{"formula": "La4SbO4I", "sg": "Amm2, #38", "xc": "ML-r²SCAN shifted to the HSE06 gap", "threshold energy for direct absorption of 1 per micrometer [eV]": 1.82}